Machine-learning estimates, not calculations

Crystal  System  Theory  Result
baddeleyite-type hafnium dioxide  Cu–F defect pair (Cu_{Hf}–F_{O})  ML-DFT-HSE06  association energy (positive if bound) for Cu_{Hf}^{3-} + F_{O}^{+} ⇌ (Cu_{Hf}–F_{O})^{2-} 1.42 eV
α-aluminium oxide  Si–Sn defect pair (Si_{Al}–Sn_{Al})  ML-DFT-HSE06  association energy (positive if bound) for Si_{Al}^{3-} + Sn_{Al}^{-} ⇌ (Si_{Al}–Sn_{Al})^{4-} 0.44 eV
monoclinic gallia  Cd–K defect pair (Cd_{Ga}–K_{i})  ML-predicted DFT-HSE06  association energy (positive if bound) for Fermi level at the host's own trapped hole's level -0.07 eV
3C-silicon carbide  Li–N defect pair (Li_{C}–N_{C})  estimated DFT-HSE06  association energy (positive if bound) for Li_{C}^{-} + N_{C}^{+} ⇌ (Li_{C}–N_{C})^{0} 1.03 eV